At the ML-r2SCAN level, ordered Ba₀.₂₅Sr₀.₇₅Zn₂ (space group #156) shows a bulk modulus of 40.6 GPa.

At the ML model of a learned potential level, amorphous Si93Y7 oxynitride with 14% N shows a density of 2.54 g/cm³.

At the ML-r2SCAN level, a neutral Nd vacancy in NdAlS3 (space group Pnma) (Nd-rich) shows a formation energy of 8.24 eV.

At the ML-PBEsol level, Ca₂Au₃As (calcium gold arsenide) (space group #64) shows a resistivity at 300 K of 40.8 μΩ cm.

According to ML-RPBE, the (012) surface of Sr₆Au₃Zn intermetallic (space group #11) has an adsorption energy of S by RPBE of -2.71 eV.

According to ML-r2SCAN, Y₆Hf₂CuTe₂Se₄ (space group #8) has a plasma frequency of 2.30 eV.

According to ML-r²SCAN+rVV10, the (110) surface of Ba₃MnTi₂O₈ (barium manganese titanium oxide) (space group #78) has a surface energy of 1.14 J/m².

At the ML-r2SCAN level, Na₄Li₂Al₃Si₂P₄ (space group #123) shows a bulk modulus of 44.9 GPa.

According to ML-r²SCAN+rVV10, NaIn₂F₇ (sodium indium fluoride) (space group #71) has an estimated band gap of 4.73 eV.

At the ML-r²SCAN+U level, CuNb₂O₆ (copper niobate) (space group #71) shows a hole mass of 3.00 m_e.

At the ML-r2SCAN level, Fe2Pt4Al3 (space group Cmce) shows an estimated band gap of 0.00 eV.

According to ML-r²SCAN+U, Hf₂VO₆ (hafnium vanadium oxide) (space group #136) has a bulk modulus of 227 GPa.

According to ML-r2SCAN, amorphous Ge6Se65Te29 (remark: a learned potential made the glass) has a static dielectric constant of 16.3.

According to ML-r²SCAN+rVV10, the PdBi₂–gallium(II) sulfide monolayer interface has a unrelaxed work of separation of 0.25 J/m².

At the ML-r2SCAN level, CaBe₃Nb₂Sn₃N₁₀ (space group #11) shows a bulk modulus of 166 GPa.

According to ML-HSE06, TbTaZnTe2O9 (space group P-1) has an electronic permittivity of 4.17.

According to ML-r2SCAN, Eu on AlGaN2(000-1) has an interface energy of -0.03 J/m².

At the ML model of a dielectric-dependent hybrid with spin–orbit coupling level, β-AlIn0.25Ga0.75O3/β-Al1.5In0.5O3 on β-Al0.75Ga1.25O3(010) (remark: this method failed a lab check) shows an electron barrier from the first layer into the second of 0.16 eV.

According to ML-PBEsol, O₂OsAg (space group #123) has an estimated band gap of 0.00 eV.

At the ML-r2SCAN level, amorphous Si₀.₆₆Al₀.₂₄Sr₀.₁OxNy (N/(N+O) = 0.08) (remark: a learned potential made the glass) shows a formation energy of -2.84 eV/atom.

At the ML model of a calculation of effective masses (r²SCAN on HSE06+D3's structure, without spin-orbit coupling) level, Ba3In3PoAs3Se11 (space group R-3) shows a mean hole mass of 1.32 mₑ.

At the ML-HSE06 with spin–orbit coupling level, the InAs₁₋ₓPₓ (x = 0.25)–MgSe₁₋ₓTeₓ (x = 0.75) heterointerface on GaAs₀.₀₆₂₅Sb₀.₉₃₇₅(001) (remark: this method failed a lab check) shows a hole barrier from the first layer into the second of 0.66 eV.

According to ML-r²SCAN+rVV10, the (010) surface of Cs₃K₃Sm₂Sb₄ (cesium potassium samarium antimonide) (space group #2) (remark: 4f levels left out) has an ionization potential of 2.34 eV.

At the ML-r²SCAN with HSE06 band edges level, N on S's site in Cs2Te2S (space group Pnma) (remark: further charges may be stable) shows a transition level above valence band (+1/0) of 0.33 eV.